Machine-learning estimates, not calculations

hexagonal La(0001) grown on LaZn(110); ML-r2SCAN+rVV10; work of separation 1.78 J/m²
AcH2(111) grown on HfSiS(001); ML-r2SCAN+rVV10; work of separation 1.14 J/m²
Pm-3m ScPd3(110) on P63/mmc AgAlO2(10-10); ML-r2SCAN+rVV10 (remark: this method failed a lab check: work of separation); work of separation 1.81 J/m²
Pm-3m SrMg(110) on F-43m BeTe(110); ML-r2SCAN+rVV10 (remark: this method failed a lab check: work of separation); work of separation 1.06 J/m²
interface between In(101) and ruthenium diboride-structured RuB2(110); ML-r2SCAN+rVV10 (remark: this method has passed no lab check, and failed one on pairs that react); work of separation 1.8 J/m²
Nb(110) on NiSi(011) (MnP structure); ML-r2SCAN+rVV10 (remark: this method has passed no lab check, and failed one on pairs that react); work of separation 3.83 J/m²
Ti2AlN(0001) grown on HoRh(111); ML-r2SCAN+rVV10; work of separation 4.06 J/m²
Fe3Al(110) grown on monoclinic Al2O3(100); ML-r2SCAN+rVV10 (remark: this method failed a lab check: work of separation); work of separation 1.03 J/m²
Rh(110) grown on LiGa(111); ML-r2SCAN+rVV10; work of separation 3.51 J/m²
FeSn(10-10) grown on PtGe(101); ML-r2SCAN+rVV10; work of separation 1.9 J/m²
IrGe(011) grown on Li2Se(111); ML-r2SCAN+rVV10 (remark: this method failed a lab check: work of separation); work of separation 0.86 J/m²
BaSrTi2O6(100) [perovskite (110)] grown on GdScO3(001); ML-r2SCAN+rVV10; work of separation 2.87 J/m²
P21/m HfTe3(001) on R-3 Pd20Te7(01-12); ML-r2SCAN+rVV10; work of separation 0.99 J/m²
interface between CoAl(110) and wurtzite-structured AlN(11−20); ML-r2SCAN+rVV10 (remark: this method failed its lab check); work of separation 2.02 J/m²
interface between Pd(001) and WC-terminated ζ-Fe2N-structured W2C(110); ML-r2SCAN+rVV10 (remark: this method has passed no lab check, and failed one on pairs that react); work of separation 4.17 J/m²
Fm-3m Th(100) on I4/mcm Zr2Ni(110); ML-r2SCAN+rVV10; work of separation 2.7 J/m²
Pnma ZrGe(001) on Fd-3m ZrW2(110); ML-r2SCAN+rVV10; work of separation 3.18 J/m²
Fm-3m LaSb(100) on Fm-3m ThGe(100); ML-r2SCAN+rVV10; work of separation 1.13 J/m²
GaAs(110) grown on HoNiSb(110); ML-r2SCAN+rVV10; work of separation 1.33 J/m²
NbSb2(20-1) grown on Lu(0001); ML-r2SCAN+rVV10; work of separation 2.8 J/m²
Ni3N(0001) grown on Nb5N6(0001); ML-r2SCAN+rVV10; work of separation 2.97 J/m²
SrS2(001) grown on In4Te3(010); ML-r2SCAN+rVV10; work of separation 0.58 J/m²
SmRh(110) grown on rhombohedral MoS2(0001); ML-r2SCAN+rVV10 (remark: this method failed a lab check: work of separation); work of separation 1.31 J/m²
Cu3NbS4(110) grown on Lu2WO6(001); ML-r2SCAN+rVV10; work of separation 1.21 J/m²